Approximate values from a learned model for real and hypothetical materials

With ML-r²SCAN with hybrid band edges, after melting in r²SCAN, we obtain for an amorphous Pr<sub>2</sub>O<sub>3</sub>/4H-SiC stack (remark: this method failed a lab check; 4f levels left out) a conduction-band offset ΔE<sub>c</sub> (insulator relative to the semiconductor) of -0.3 eV.
Calculations on amorphous Mg0.8Hf0.2O1.2 on 4H-SiC with ML-r²SCAN with hybrid band edges (remark: a learned potential made the glass; this method failed a lab check) yield a conduction-band offset ΔE<sub>c</sub> (insulator relative to the semiconductor) of 0.2 eV.
With ML-r²SCAN with hybrid band edges, we obtain for an amorphous Sr<sub>0.9</sub>Hf<sub>0.1</sub>S<sub>1.1</sub>/GaN stack (remark: a learned potential made the glass; this method failed a lab check) a conduction-band offset ΔE<sub>c</sub> (insulator relative to the semiconductor) of 1.1 eV.
Calculations on an amorphous Ga<sub>0.8</sub>Sr<sub>0.2</sub>O<sub>1.4</sub>/ML MoTe<sub>2</sub> stack with ML-r²SCAN with hybrid band edges (remark: a learned potential made the glass; this method failed a lab check) yield a conduction-band offset ΔE<sub>c</sub> (insulator relative to the semiconductor) of 0.6 eV.
With ML-r²SCAN with hybrid band edges, we obtain for amorphous Ti0.6Zn0.4O1.6 on GaN (remark: a learned potential made the glass; this method failed a lab check) a conduction-band offset ΔE<sub>c</sub> (insulator relative to the semiconductor) of 0.9 eV.
Calculations on amorphous Ga2Si2O7 on monolayer MoSe2 with ML-r²SCAN with hybrid band edges (remark: a learned potential made the glass; this method failed a lab check) yield a conduction-band offset ΔE<sub>c</sub> (insulator relative to the semiconductor) of 0.8 eV.
With ML-r²SCAN with hybrid band edges, we obtain for amorphous Y0.7Ba0.3O0.98N0.25 on 4H-SiC (remark: a learned potential made the glass; this method failed a lab check) a conduction-band offset ΔE<sub>c</sub> (insulator relative to the semiconductor) of -0.3 eV.
With ML-r²SCAN with hybrid band edges, we obtain for an amorphous Si<sub>3</sub>La<sub>4</sub>/ML WS<sub>2</sub> stack (remark: a learned potential made the glass; this method failed a lab check) a conduction-band offset ΔE<sub>c</sub> (insulator relative to the semiconductor) of 1.9 eV.
With ML-r²SCAN with hybrid band edges, we obtain for an amorphous Al<sub>0.5</sub>Mg<sub>0.5</sub>O<sub>0.76</sub>N<sub>0.33</sub>/InGaAs<sub>2</sub> stack (remark: a learned potential made the glass; this method failed a lab check) a conduction-band offset ΔE<sub>c</sub> (insulator relative to the semiconductor) of 2.2 eV.
Calculations on amorphous PoO2 on 4H-SiC with ML-r²SCAN with hybrid band edges (remark: a learned potential made the glass; this method failed a lab check) yield a conduction-band offset ΔE<sub>c</sub> (insulator relative to the semiconductor) of -0.3 eV.
Calculations on an amorphous SrO/InAs stack with ML-r²SCAN with hybrid band edges (remark: a learned potential made the glass; this method failed a lab check) yield a conduction-band offset ΔE<sub>c</sub> (insulator relative to the semiconductor) of 2.4 eV.
With ML-r²SCAN with hybrid band edges, we obtain for amorphous In2Ca2O5 on 4H-SiC (remark: a learned potential made the glass; this method failed a lab check) a conduction-band offset ΔE<sub>c</sub> (insulator relative to the semiconductor) of -1.8 eV.
With ML-r²SCAN with hybrid band edges, we obtain for an amorphous BeZrO<sub>3</sub>/ML MoSe<sub>2</sub> stack (remark: a learned potential made the glass; this method failed a lab check) a conduction-band offset ΔE<sub>c</sub> (insulator relative to the semiconductor) of 2.0 eV.
With ML-r²SCAN with hybrid band edges, we obtain for amorphous La0.6Hf0.4O1.7 on Si (remark: a learned potential made the glass; this method failed a lab check) a conduction-band offset ΔE<sub>c</sub> (insulator relative to the semiconductor) of 1.8 eV.
Calculations on an amorphous Tm<sub>2</sub>O<sub>3</sub>/SiGe stack with ML-r²SCAN with hybrid band edges (remark: a learned potential made the glass; this method failed a lab check; 4f levels left out) yield a conduction-band offset ΔE<sub>c</sub> (insulator relative to the semiconductor) of 2.0 eV.
Calculations on amorphous Ga2O3 on Ga2AsP with ML-r²SCAN with hybrid band edges (remark: a learned potential made the glass; this method failed a lab check) yield a conduction-band offset ΔE<sub>c</sub> (insulator relative to the semiconductor) of -0.5 eV.